Cs4Sc3AsO9 (P1), (1-10) surface
functional: ML-DFT-r2SCAN
E_surf: 0.52 J/m²

CdNi5O6 (101) (Pnnm, No. 58)
functional: ML-DFT-r2SCAN
E_surf: 1.02 J/m²

L12 Rh3V (100)
functional: ML-DFT-r2SCAN
E_surf: 2.79 J/m²

Ga12MnY4 (110) (Im-3m, No. 229)
functional: ML-DFT-r2SCAN
E_surf: 1.15 J/m²

MgZn2-type Re2Er (11-28)
functional: ML-DFT-r2SCAN
E_surf: 2.55 J/m²

GeV3OS4 (012) (Pm, No. 6)
functional: ML-r2SCAN+rVV10
E_surf: 0.70 J/m²

BaInPb (P63/mmc), (11-24) surface
functional: ML-DFT-r2SCAN
E_surf: 0.50 J/m²

HoAl2V15Si14Mo3 (P321), (10-10) surface
functional: ML-r2SCAN+rVV10
E_surf: 2.51 J/m²